# Values estimated by a neural network for possibly hypothetical materials

Hf15.4La14.7Ti5.7O64.2 glass by ML-r2SCAN meta-GGA (remark: a learned potential made the glass) -> static dielectric constant 22.4